At the ML-DFT-r2SCAN level, Al₂AgCa₅ (Cmc2₁, orthorhombic) shows a resistivity times mean free path along best axis of 25.6 ×10⁻¹⁶ Ω m².
According to ML-r²SCAN+rVV10 shifted to the HSE06 gap, GeRuTe (Pmn2₁, orthorhombic) has an estimated onset above band gap of 0.444 eV.
According to ML-r²SCAN shifted to the HSE06 gap, FeMg₂AsN₄ (Pmn2₁, orthorhombic) has a birefringence at 589 nm of 0.151.
According to ML-DFT-r2SCAN, K2UHfN4 (P2/m) has a Young's modulus of 152 GPa.